At the ML-HSE06 level, Rb2Ba2CeS5 (space group P-42m) shows an ε_∞ of 4.35.